Calculated results with some random noise added

| compound | symmetry | case | theory | remark | result |
|---|---|---|---|---|---|
| wurtzite GaN | P63mc | vacancy left by a missing Ga atom as a nearest neighbour of a vacancy left by a missing N atom | approximate HSE06 | - | neutral binding energy 3.68 eV |
| cubic BAs | F-43m | one H atom in an interstitial position with Be at a site normally held by B as its nearest neighbour | approximate HSE06 | - | binding energy, neutral complex from neutral partners 1.77 eV |
| monoclinic HfO2 | - | nearest-neighbor pair of a F_i interstitial and In in place of one Hf atom | approximate HSE06 | In_Hf–F_i can rearrange into a lower defect; F_i can rearrange into a lower defect | binding energy when E_F lies at mid-gap 0.36 eV |
| InGaZnO4 | P2/m | N on O's site next to Zn on Ga's site, an ordered alloy | approximate HSE06 | - | binding energy (positive if they attract) (N_O(0) + Zn_Ga(-1) → N_O–Zn_Ga(-1)) -0.45 eV |
| monoclinic ZrO2 | P21/c | Ca_Zr-N_O complex | approximate HSE06 | the host may rearrange around Ca_Zr–N_O(0); the host may rearrange around Ca_Zr(0) | binding energy, neutral complex from neutral partners 2.31 eV |
| quartz-type GeO2 | - | P at a site normally held by Ge directly beside the V_O defect | approximate HSE06 | P_Ge–v_O(+3) has rearranged away from the named sites; P_Ge–v_O(+3) may not be converged | complex binding energy, P_Ge(+1) + v_O(+2) → P_Ge–v_O(+3) -1.17 eV |
| rock-salt MgO | - | complex of F replacing an O atom and a H interstitial | approximate HSE06 | - | binding energy of the complex formed via F_O(+1) + H_i(-1) → F_O–H_i(0) 2.24 eV |
| zinc-blende GaAs | F-43m | Te substituting for As and Cu at a site normally held by Ga on neighbouring sites | approximate HSE06 | - | binding energy for Cu_Ga(-2) + Te_As(+1) → Cu_Ga–Te_As(-1) 1.01 eV |
| tetragonal SrTiO3 | I4/mcm | complex of an Al_Ti substitution and Nb replacing a Ti atom | approximate HSE06 | sensitive to the host's soft mode; the perfect host can distort, which the reference lacks | energy released by the reaction Al_Ti(-1) + Nb_Ti(+1) → Al_Ti–Nb_Ti(0) 0.27 eV |
| HfZrO4 | Pc | vacant O site next to a V_O vacancy, an ordered alloy | approximate HSE06 | - | stabilization energy of the pair in v_O(-1) + v_O(-1) → v_O–v_O(-2) 0.21 eV |
| rutile SnO2 | - | single Al atom replacing Sn and the Zn-on-Sn substitution on neighbouring sites | approximate HSE06 | the host may rearrange around Al_Sn–Zn_Sn(-1) | complex binding energy, Al_Sn(-1) + Zn_Sn(0) → Al_Sn–Zn_Sn(-1) 0.8 eV |
| beta-Ga2O3 | C2/m | Be_Ga-Ti_Ga pair | approximate HSE06 | - | pair binding energy (Be_Ga(0) + Ti_Ga(+1) → Be_Ga–Ti_Ga(+1)) 0 eV |
| α-quartz SiO2 | - | S on the O site beside Mg on the Si site | approximate HSE06 | the host may rearrange around Mg_Si(0) | energy released by the reaction Mg_Si(0) + S_O(0) → Mg_Si–S_O(0) 3.72 eV |
| α-Al2O3 | R-3c | nearest-neighbour pair of substitutional F on the O site and a single C atom replacing O | approximate HSE06 | - | binding energy (positive if they attract) (Fermi level at the conduction band's bottom) 1.15 eV |
| C | Fd-3m | B on C's site next to Mg on C's site | approximate HSE06 | - | binding energy for all-neutral constituents 3.49 eV |
| 2H-WS2 | - | Cl on S's site next to interstitial H | approximate HSE06 | - | energy released by the reaction Cl_S(0) + H_i(-1) → Cl_S–H_i(-1) 0.95 eV |
| bixbyite Y2O3 | - | Hf-on-Y substitution paired with substitutional F on the O site at nearest-neighbour distance | approximate HSE06 | - | neutral-state association energy 0.65 eV |
| 3C-SiC | - | N at a C site next to O at a C site | approximate HSE06 | - | binding energy for N_C(+1) + O_C(0) → N_C–O_C(+1) -0.17 eV |
| fluorite CaF2 | - | Y_Ca-V_Ca complex | approximate HSE06 | the host may rearrange around v_Ca(0) | binding energy (positive if they attract) (between neutral defects) 7.69 eV |
| litharge-type SnO | - | complex of fluorine in place of one oxygen atom and gallium substituting for tin | approximate HSE06 | - | defect-pair binding energy for F_O(+1) + Ga_Sn(+1) → F_O–Ga_Sn(+2) 0.96 eV |
| zinc-blende InP | - | complex of P replacing an In atom and P in place of one In atom | approximate HSE06 | - | neutral binding energy 0.94 eV |
| silicon | - | Au replacing a Si atom paired with Bi replacing a Si atom | approximate HSE06 | - | stabilization energy of the pair in Au_Si(0) + Bi_Si(+1) → Au_Si–Bi_Si(+1) 0.5 eV |
| 2H-MoS2 | P63/mmc | nearest-neighbour configuration of Cl substituting for S and Nb occupying one Mo site | approximate HSE06 | - | binding energy of the neutral pair 1.89 eV |
| bixbyite In2O3 | - | single Sn atom replacing In and F at an interstitial site on neighbouring sites | approximate HSE06 | Sn_In–F_i(+1) is lower with its parts further apart; F_i can rearrange into a lower defect | binding energy (attraction positive) for Sn_In(+1) + F_i(0) → Sn_In–F_i(+1) -0.32 eV |
| wurtzite ZnO | P63mc | one Sn atom in place of a host Zn atom and Sn on the Zn sublattice side by side | approximate HSE06 | Sn_Zn–Sn_Zn(+4) may not be converged | binding energy of the complex formed via Sn_Zn(+2) + Sn_Zn(+2) → Sn_Zn–Sn_Zn(+4) -1.76 eV |
| zinc-blende BN | - | substitutional Be on the B site and one C atom in place of a host B atom side by side | approximate HSE06 | - | E_B (neutral) 6.34 eV |
| In0.5Ga0.5As, with In and Ga in alternate (001) planes (the real alloy is mostly random) | - | nearest-neighbour configuration of the Be-on-Ga substitution and a vacancy on the Ga sublattice | approximate HSE06 | Be_Ga–v_Ga(0) can rearrange into a lower defect; the host may rearrange around Be_Ga–v_Ga(0); Be_Ga–v_Ga can rearrange into a lower defect; v_Ga can rearrange into a lower defect | binding energy of the pair in charge state 0 0.6 eV |